Approximate values from a learned model

Cs3RbCr2O8 (P-3m1)
functional: ML-DFT-r2SCAN
hole eff. mass: 10.1 m_e

Sm(SO4)(OH) (samarium hydroxide sulfate) (P21/c)
functional: ML-DFT-r2SCAN
hole eff. mass: 6.2 m_e

U3Mn2FeO12 (Pbcn)
functional: ML-DFT-r2SCAN
hole eff. mass: 4.3 m_e

Li4ScRh3O8 (C2/m)
functional: ML-DFT-r2SCAN
hole eff. mass: 4.8 m_e

K5AuAs2 (P63/mmc)
functional: ML-r²SCAN+rVV10
hole eff. mass: 3.2 m_e

Cs4KH3F2 (P21/m)
functional: ML-r²SCAN+rVV10
hole eff. mass: 2.46 m_e

Sr2LuWO6 (C2/m)
functional: ML-r²SCAN+U
hole eff. mass: 5.2 m_e

YScTe2S (Pm)
functional: an ML model of a calculation of effective masses (r²SCAN on HSE06's structure, without spin-orbit coupling)
⟨mh*⟩: 0.36 m_e

BaCuTe4O11 (Pmmn)
functional: ML-DFT-r2SCAN
hole eff. mass: 7.6 m_e

RbAlMo2S8 (P-3m1)
functional: ML-r²SCAN+rVV10, averaged at 300 K
⟨mh*⟩: 1.31 m_e

K3TaPoSe3 (P-1)
functional: ML-r²SCAN+rVV10
hole eff. mass: 3.07 m_e

LaHTe (P63/mmc)
functional: ML-DFT-r2SCAN
hole eff. mass: 0.60 m_e